Machine-learning estimates, not calculations

Calculations on the Sr-on-Ga substitution directly beside an extra O atom between lattice sites in zinc-blende GaAs [F-43m] with ML-predicted HSE06 yield a binding energy (positive if they attract) (Sr_Ga(0) + O_i(0) → Sr_Ga–O_i(0)) of 0.43 eV. Calculations on the 1NN complex of the Cr_i defect with the B-on-C substitution in 3C-SiC with ML-HSE06 yield an energy released by the reaction B_C(0) + Cr_i(+2) → B_C–Cr_i(+2) of 2.06 eV. With ML-estimated HSE06, we obtain for the K interstitial and a single Ge atom replacing Mg on neighbouring sites in rock-salt MgO a reaction energy gain for Ge_Mg(+2) + K_i(+1) → Ge_Mg–K_i(+3) of -0.64 eV. With ML-HSE06, we obtain for the nearest-neighbour pair of one Fe atom in place of a host Zr atom and the Mg_Zr substitutional defect in monoclinic ZrO2 [P21/c] (remark: shallow levels aren't counted) a position of the +2/+1 level above the VBM of 0.4 eV. With surrogate HSE06, we obtain for K at an interstitial site and the H_i defect on neighbouring sites in β-Ga2O3 [C2/m] a binding energy with pair and constituents neutral of -0.05 eV. Calculations on the As-on-O substitution directly beside interstitial Cu in rutile TiO2 with ML-estimated HSE06 yield a binding energy for As_O(+5) + Cu_i(+1) → As_O–Cu_i(+6) of 0.26 eV. With ML-HSE06, we obtain for carbon substituting for aluminum paired with a Li_i interstitial in sapphire (Al2O3) a binding energy of the pair in charge state 0 of 1.64 eV. With surrogate HSE06, we obtain for a Si_O substitution next to a Co_i interstitial in InGaZnO4 [P2/m] (an ordered alloy) an energy lowering upon pairing, Si_O(+2) + Co_i(+2) → Si_O–Co_i(+4) of -0.69 eV. Calculations on the first-neighbour pair formed by the Ni interstitial and a single Ga atom replacing Y in C-type Y2O3 with ML-HSE06 (remark: shallow levels aren't counted) yield an energy of the 0/-2 transition above the valence band top of 4.93 eV. With ML-predicted HSE06, we obtain for the K_Zn-H_i pair in wurtzite ZnO [P63mc] a binding energy (positive if they attract) (between neutral defects) of 3.58 eV. Calculations on B on C's site next to interstitial F in C [Fd-3m] with estimated HSE06 yield an energy released by the reaction B_C(-1) + F_i(-1) + h⁺ → B_C–F_i(-1) of 0.28 eV. With ML-predicted HSE06, we obtain for the S-on-O substitution next to the S-on-O substitution in c-In2O3 a binding energy, neutral complex from neutral partners of 0.21 eV.